Machine-learning estimates, not calculations

1. I4$_{1}$/amd Sn(101) on top of Pm-3m Pd$_{3}$Sn(110): surrogate r²SCAN+rVV10 work of separation 2.95 J/m²
2. P4/nmm NdOBr(001) on top of Pnma SrZrO$_{3}$(010): surrogate r²SCAN+rVV10 work of separation 0.48 J/m²
3. P63/mmc Zn(0001) on F-43m TiPtGe(110): surrogate r²SCAN+rVV10 (remark: this method failed a lab check: work of separation) work of separation 2.28 J/m²
4. Fm-3m AcH$_{2}$(110) on top of Pnnm PtGe$_{2}$(110): surrogate r²SCAN+rVV10 work of separation 1.67 J/m²
5. Pd(001) on TaN(11−20) (ε-TaN structure): surrogate r²SCAN+rVV10 (remark: this method has passed no lab check, and failed one on pairs that react) work of separation 2.45 J/m²
6. P6$_{3}$/mmc Zr$_{3}$Al$_{3}$C$_{5}$(0001) on top of R-3m Bi(0001): surrogate r²SCAN+rVV10 work of separation 1.05 J/m²
7. P6/mmm LaGa$_{2}$(0001) on top of C2/m NbTe$_{2}$(20-1): surrogate r²SCAN+rVV10 work of separation 1.91 J/m²
8. Pt(001) in contact with MnP-type PtSi(111): surrogate r²SCAN+rVV10 (remark: this method has passed no lab check, and failed one on pairs that react) work of separation 3.89 J/m²
9. Rh(001) in contact with orthorhombic perovskite-type LaGaO$_{3}$(100): surrogate r²SCAN+rVV10 (remark: this method failed a lab check: a work of adhesion's change between two substrates) work of separation 1.92 J/m²
10. P6$_{3}$/mmc TiSe(10-10) on top of I-42d CaGeN$_{2}$(001): surrogate r²SCAN+rVV10 (remark: this method failed a lab check: work of separation) work of separation 1.59 J/m²
11. I41/amd Sn(110) on C2/m BaBiO3(10-1): surrogate r²SCAN+rVV10 (remark: this method failed a lab check: work of separation) work of separation 1.8 J/m²
12. Fm-3m Cu(100) on top of Cmcm BaCu$_{4}$S$_{3}$(010): surrogate r²SCAN+rVV10 (remark: this method failed a lab check: work of separation) work of separation 1.32 J/m²
13. Cmce CoGe$_{2}$(111) on top of P6$_{3}$/mmc PtSb(10-10): surrogate r²SCAN+rVV10 work of separation 1.43 J/m²
14. I4/m Nb$_{5}$Te$_{4}$(100) on top of F-43m NiMnSb(110): surrogate r²SCAN+rVV10 work of separation 1.02 J/m²
15. P4$_{2}$/nmc ZrO$_{2}$(101) on top of Cmcm InI(001): surrogate r²SCAN+rVV10 work of separation 0.5 J/m²
16. Fd-3m Bi$_{2}$Ir$_{2}$O$_{7}$(111) on top of Pm-3n Nb$_{3}$Au(111): surrogate r²SCAN+rVV10 work of separation 4.5 J/m²